Machine-learning estimates, not calculations

With ML-predicted r²SCAN, we obtain for interstitial C diffusion in orthorhombic disilicon dinitride oxide (Cmc21) (4+ charge state) a migration barrier of 1.72 eV.
Calculations on La-site Be neighboring Na in an interstitial position in rhombohedral lanthanum aluminate (R-3c) with estimated HSE yield a binding energy (positive if they attract) (Be_La(+1) + Na_i(+1) → Be_La–Na_i(+2)) of 0.74 eV.
Calculations on a vacancy of Zr next to interstitial Cu in monoclinic ZrO2 (P21/c) with estimated HSE yield a binding energy (positive if they attract) (Fermi level at mid-gap) of 3.69 eV.
With ML-HSE, we obtain for Sn on Al's site next to Zr on Al's site in wurtzite AlN (P63mc) a binding energy (positive if they attract) (Fermi level at the conduction band's bottom) of 1.03 eV.